Approximate values from a learned model (not calculations).

NiSi$_2$ (110) (fluorite type) covered by RuAl (110) by ML-r2SCAN+rVV10 (remark: this method failed a lab check) → work of separation W$_{sep}$ 3.84 J/m²
TiO2-terminated BaTiO$_3$ (001) (cubic perovskite type) covered by Al$_3$Sc (111) by ML-r2SCAN+rVV10 (remark: this method failed a lab check) → work of separation W$_{sep}$ 1.74 J/m²
Ni$_2$Si (101) (Co2Si type) covered by Sn (100) by ML-r2SCAN+rVV10 (remark: this method failed a lab check) → work of separation W$_{sep}$ 2.17 J/m²
GaN (11$\bar{2}$0) (wurtzite type) covered by Pd (111) by ML-r2SCAN+rVV10 (remark: this method failed a lab check) → work of separation W$_{sep}$ 2.25 J/m²
YTaO$_4$ ($\bar{1}$11) (M′-fergusonite type) covered by Rh (001) by ML-r2SCAN+rVV10 (remark: this method failed a lab check) → work of separation W$_{sep}$ 1.39 J/m²
Ni(111) on NaCl(001) (rock salt structure) by ML-r2SCAN+rVV10 (remark: this method failed a lab check) → work of separation W$_{sep}$ 0.47 J/m²
Li$_3$PO$_4$ (110) (lithiophosphate type) covered by Cu (001) by ML-r2SCAN+rVV10 (remark: this method failed a lab check) → work of separation W$_{sep}$ 0.52 J/m²
YB$_6$ (111) (calcium hexaboride type) covered by Sr (001) by ML-r2SCAN+rVV10 (remark: this method failed a lab check) → work of separation W$_{sep}$ 1.28 J/m²